| compound | space group | system | method | remark | result |
|---|---|---|---|---|---|
| U4AlCr7S24 | C2/m | at 300 K | ML-r2SCAN+U | - | median free path (heat carriers) 87 nm |
| Ga2YSbO7 | Imma | - | ML-r²SCAN | - | ionic permittivity 16.6 |
| Pt2HfAl | Fm-3m | - | ML-r²SCAN | - | elastic constant (C11) 192 GPa |
| Ta(110) on MgSiN2(010) (β-NaFeO2 structure) | - | - | ML-r2SCAN+rVV10 | this method failed a lab check | contact angle 90 degrees |
| Dy4RhIn | I4_1/amd | - | ML-r²SCAN | - | reflectance (450 nm) 48.4 % |
| YPd2 | R-3c | - | ML-r²SCAN | - | hydrostatic bulk modulus 122 GPa |
| RaLa4Se5 | C2/m | - | ML-r2SCAN+rVV10 | - | universal anisotropy index 2.62 |
| SrMn3Si2 | P6_3/mmc | - | ML-r²SCAN | - | cohesive energy 3.79 eV/atom |
| In0.875Ga0.125As/Al0.25Ga0.75As0.125Sb0.875 on InP(110) | - | - | ML-HSE06 + spin-orbit coupling | - | estimated second layer's gap 0.81 eV |
| ZrTi2PtN | P4/mmm | - | ML-r²SCAN | - | resistivity times mean free path along best axis 14.6 ×10⁻¹⁶ Ω m² |
| MgSc2S3 | P-3m1 | - | ML-r²SCAN | - | daylight through a 10 nm film 70.2 % |
| La2AgZn4Ge3 | P-4m2 | - | ML-r²SCAN | - | daylight through a 10 nm film 18.9 % |
| YInGa6As8 | P-43m | - | ML-r²SCAN | - | largest harvesting figure 0.32 GPa |
| LaYGe6As2Rh12 | P-6m2 | - | ML-r²SCAN | - | Debye temperature 374 K |
| CsAgZrCl6 | P-31c | - | ML-r2SCAN+rVV10 shifted to the HSE06 gap | - | Abbe number 23.5 |
| Ba3Ni2Al7 | Fm-3 | - | ML-r²SCAN | - | interband ε2 (1 eV) 29.4 |
| MnGe4Se5 | I4 | - | ML-r²SCAN | - | distance to the next conduction band of its spin 0.12 eV |
| NbCoSb | F-43m | - | ML-r²SCAN | - | vibrational free energy (100 K) 26.7 meV/atom |
| Ho6Ni2Ir | P-31m | - | ML-r²SCAN | - | daylight through a 10 nm film 27.7 % |
| Hg2Ga2O3S2 | C2/c | at 300 K | ML-r2SCAN+rVV10 | - | lattice thermal conductivity in 100 nm grains 1.19 W/(m K) |
| ordered Ca2Sn0.6Ge0.4N | Cccm | - | ML-r²SCAN | - | interband ε2 (1.5 eV) 7.3 |
| La2AgB | P63/mmc | - | ML-r²SCAN | - | wavelength (dip in reflectance) 549 nm |
| Zn2ZrRu2 | Cmmm | - | ML-r²SCAN | - | lowest plasma frequency 3.33 eV |
| VPtCa | Cmmm | - | ML-r²SCAN | - | formation energy with spin-orbit coupling -0.62 eV/atom |